Estimated by a model fitted to DFT

We ran ML-HSE06 on the F_O substitutional defect next to a single Be atom replacing Hf in ferroelectric orthorhombic HfO2 and found that its complex binding energy, Be_Hf(+1) + F_O(+1) → Be_Hf–F_O(+2) is 0.53 eV.